Estimates from a network trained on simulations for possibly hypothetical materials (not simulated directly)

With ML-r2SCAN, we obtain for Mo3Na7NbO24Sc6 (P6_3mc) a vibrational free energy at 200 K of 54 meV/atom.

Calculations on Co2La7O18Sc3 (P2_1) with ML-r2SCAN yield a vibrational free energy at 200 K of 44 meV/atom.

With ML-r2SCAN, we obtain for Ca2MnAs2 (Cmc21) a vibrational free energy at 200 K of 6 meV/atom.

With ML-r2SCAN, we obtain for MgNd2O5Sr (I4/mcm) a vibrational free energy at 200 K of 38 meV/atom.

With ML-r²SCAN+rVV10, we obtain for cesium magnesium fluoride (CsMgF3) (P6_3/mmc) a vibrational free energy at 200 K of 27 meV/atom.

With ML-r2SCAN, we obtain for Ag5Be2Ge3PS9 (I-42m) a vibrational free energy at 200 K of 17 meV/atom.

Calculations on AsBa2BiPb (P2_1/m) with ML-r²SCAN+rVV10 yield a vibrational free energy at 200 K of -34 meV/atom.

With ML-r²SCAN+rVV10, we obtain for MgSr5Te6 (C2/m) a vibrational free energy at 200 K of -20 meV/atom.

With ML-r2SCAN, we obtain for O16SiSn7 (C2) a vibrational free energy at 200 K of 66 meV/atom.

With ML-r2SCAN, we obtain for Ni3Pt2PuSn4Y2 (C2/m) a vibrational free energy at 200 K of -8 meV/atom.

Calculations on As2Ba2Mn (Cmc2_1) with ML-r2SCAN yield a vibrational free energy at 200 K of -13 meV/atom.

Calculations on Ag2Ca2PSb (P-6m2) with ML-r²SCAN+rVV10 yield a vibrational free energy at 200 K of -7 meV/atom.

Calculations on Rb2Ba6HfS4O5 (P-3m1) with ML-r²SCAN+rVV10 yield a vibrational free energy at 200 K of 7 meV/atom.

Calculations on N6O24S4Sr (P2_1/c) with ML-r2SCAN yield a vibrational free energy at 200 K of 95 meV/atom.

Calculations on CaSc2Te4 (Pnma) with ML-r2SCAN yield a vibrational free energy at 200 K of -8 meV/atom.

With ML-r2SCAN, we obtain for CdMg15O6S4Se6 (C2/m) a vibrational free energy at 200 K of 33 meV/atom.

Calculations on Al2Ca3Si4 (C2/m) with ML-r2SCAN yield a vibrational free energy at 200 K of 27 meV/atom.

With ML-r2SCAN, we obtain for Ag6O8SiTe (I4_1/amd) a vibrational free energy at 200 K of 35 meV/atom.

Calculations on N11Sr4Zr4 (P1) with ML-r2SCAN yield a vibrational free energy at 200 K of 50 meV/atom.

With ML-r²SCAN+U, we obtain for ReMo2O6 (P1) a vibrational free energy at 200 K of 67 meV/atom.

Calculations on Bi2CaO6Zr (R3) with ML-r2SCAN yield a vibrational free energy at 200 K of 36 meV/atom.

With ML-r2SCAN, we obtain for Ag8Ga7InO16 (P1) a vibrational free energy at 200 K of 35 meV/atom.

Calculations on IrK4O12U3 (P2_1/c) with ML-r²SCAN+U yield a vibrational free energy at 200 K of 35 meV/atom.

Calculations on WTe2O6 (P42/mnm) with ML-r²SCAN+U yield a vibrational free energy at 200 K of 48 meV/atom.

With ML-r²SCAN+rVV10, we obtain for InSe2TbTe2Zn (P1) a vibrational free energy at 200 K of -13 meV/atom.

Calculations on Ba2C (R-3m) with ML-r²SCAN+rVV10 yield a vibrational free energy at 200 K of -6 meV/atom.

Calculations on TiW (Cmmm) with ML-r2SCAN yield a vibrational free energy at 200 K of 10 meV/atom.

Calculations on ClNZn2 (Pna2_1) with ML-r2SCAN yield a vibrational free energy at 200 K of 25 meV/atom.

With ML-r²SCAN+rVV10, we obtain for Bi2GeSe4 (R3m) a vibrational free energy at 200 K of -18 meV/atom.

With ML-r2SCAN, we obtain for Bi2Cs2O6Sn (Fm-3m) a vibrational free energy at 200 K of 23 meV/atom.

With ML-r2SCAN, we obtain for Cd2O8Te3 (C2/c) a vibrational free energy at 200 K of 40 meV/atom.

Calculations on Ca2N9ScZn3 (Cm) with ML-r2SCAN yield a vibrational free energy at 200 K of 62 meV/atom.